| crystal | space group | system | theory | remark | result |
|---|---|---|---|---|---|
| Ca6Ir5 | Immm | neutral Ca vacancy, Ca-rich | ML-DFT-r2SCAN | - | formation energy 2.12 eV |
| Ta₂O₅–La₂O₃–Nb₂O₅–SiO₂ glass (49.1 mol% Ta₂O₅, 29.2 mol% La₂O₃, 10.4 mol% Nb₂O₅, 11.3 mol% SiO₂) | - | - | ML-DFT-r2SCAN | a learned potential made the glass | low-frequency dielectric constant 19.2 |
| In0.9375Ga0.0625As0.3125P0.6875/InP on InP(001) | - | - | ML-HSE06 + spin-orbit coupling | this method failed a lab check | VBO (In₀.₉₃₇₅Ga₀.₀₆₂₅As₀.₃₁₂₅P₀.₆₈₇₅ relative to InP) 0.19 eV |
| single-layer phosphorene in contact with NiAl (110) | - | - | ML-r2SCAN+rVV10 | - | energy per unit area to separate the interface into unrelaxed slabs 1.47 J/m2 |
| Cs₂FeMoS₄ | #70 | Cs–Mo antisite pair, charge: 0 | ML-r2SCAN+rVV10 | - | energy required to interchange two atoms on nearby lattice sites 4.75 eV |
| single-layer SnSe₂ in contact with Ca₂N | - | - | ML-r2SCAN+rVV10 with HSE06 band edges | this method failed a lab check | n-type Schottky barrier height 0.00 eV |
| Co₈₀B₁₃Si₇ glass | - | - | ML-DFT-r2SCAN | a learned potential made the glass | energy of formation 0.01 eV atom⁻¹ |
| B₀.₅₅Ba₀.₄₅O₀.₇₈N₀.₃₃ glass | - | - | ML-r2SCAN with HSE06's shift | a learned potential made the glass; this method failed a lab check | estimated Tauc band gap 4.20 eV |